Q: What does ML-DFT-r2SCAN give for LuBa3 (Cmcm)?
A: The shear modulus is 7.1 GPa.